Machine-learning estimates, not calculations

tetragonal Pd4S(100)/cubic ScAl3(111) interface
functional: ML-r²SCAN+rVV10
work of separation: 4.3 J/m²

L12 HfIr3(111)/cubic K2SiF6(111) interface
functional: ML-r²SCAN+rVV10
remark: this method failed a lab check: work of separation
work of separation: 0.6 J/m²

cubic NdB6(111)/trigonal PtSe2(0001) interface
functional: ML-r²SCAN+rVV10
work of separation: 0.65 J/m²

delafossite PtCoO2(11-20)/orthorhombic FeSe2(001) interface
functional: ML-r²SCAN+rVV10
remark: this method failed a lab check: work of separation
work of separation: 1.83 J/m²

Im-3m Fe(110) on P63mc CdSe(11-20)
functional: ML-r²SCAN+rVV10
remark: this method failed a lab check: work of separation
work of separation: 1.53 J/m²

hexagonal Pd2Ge(11-21)/tetragonal PdHg(101) interface
functional: ML-r²SCAN+rVV10
work of separation: 2.51 J/m²

fcc Al(111)/C40 TaGe2(10-10) interface
functional: ML-r²SCAN+rVV10
work of separation: 2.51 J/m²

Fd-3m ZrMo2(111) on Fm-3m NdTe(100)
functional: ML-r²SCAN+rVV10
work of separation: 2.44 J/m²

hexagonal MoN(10-10)/cubic LuMg(100) interface
functional: ML-r²SCAN+rVV10
work of separation: 3.56 J/m²

β-W(100)/orthorhombic Si2N2O(110) interface
functional: ML-r²SCAN+rVV10
remark: this method failed a lab check: work of separation
work of separation: 3.2 J/m²

rhombohedral CdCl2(0001)/rhombohedral Ba2NF(0001) interface
functional: ML-r²SCAN+rVV10
work of separation: 0.58 J/m²

orthorhombic VB(010)/hexagonal ZrB2(10-11) interface
functional: ML-r²SCAN+rVV10
work of separation: 4.88 J/m²